# Predictions of a model fitted to DFT

Calculations on orthorhombic CaPr$_{2}$Mn$_{2}$CN$_{4}$ in Immm, orthorhombic with ML-r²SCAN yield a bulk modulus K of 129 GPa.

With ML-r²SCAN+rVV10, we obtain for rhombohedral Mg$_{3}$P$_{2}$ in R$\bar{3}$c, rhombohedral a bulk modulus K of 64 GPa.

With ML-r²SCAN, we obtain for monoclinic Sr₂TiReO₆ in P2₁/c a bulk modulus K of 188 GPa.

With ML-r²SCAN, we obtain for trigonal SrCaPt$_{2}$Ga$_{2}$ in P$\bar{3}$m1, trigonal a bulk modulus K of 70 GPa.

Calculations on Gd2Zr16In17Cu17Au2 in I-43m with ML-r²SCAN yield a bulk modulus K of 109 GPa.

With ML-GGA-PBEsol, we obtain for hexagonal W$_{9}$Re$_{2}$N$_{18}$ in P$\bar{6}$2m, hexagonal a bulk modulus K of 284 GPa.

With ML-r²SCAN, we obtain for rhombohedral Sc$_{4}$CoNi$_{2}$Ga in R$\bar{3}$m, rhombohedral a bulk modulus K of 102 GPa.

Calculations on monoclinic Sr$_{3}$Pb$_{3}$O$_{8}$ in P2$_{1}$/c, monoclinic with ML-r²SCAN+rVV10 yield a bulk modulus K of 102 GPa.